Predictions of a model fitted to DFT for materials that may not exist (not simulated directly).

ML-r²SCAN+rVV10 with HSE06 band edges run on YTaO4(−111) (M′-fergusonite type) with an Ir(001) overlayer finished: electron barrier = 2.4 eV